Machine-learning estimates for known or invented materials

Compound & Symmetry & System & Method & Remark & Result \\
\hline
amorphous Si37P7Te40S16 & - & - & ML-r2SCAN+rVV10 & a learned potential made the glass & ΔE$_f$ -0.09 eV atom⁻¹ \\
face-centered cubic Na & - & dilute solid solution of chromium & ML-DFT-r2SCAN & - & enthalpy of solution from the pure element 1.37 eV \\
Cu$_7$InCr$_8$O$_{32}$ & No. 2 & - & ML-r2SCAN+U & without LO-TO splitting & highest phonon wavenumber at q = 0 (without LO–TO splitting) 999 cm-1 \\
Ta$_2$Mn(103) & No. 139 & - & ML-DFT-r2SCAN & - & work function 4.70 eV \\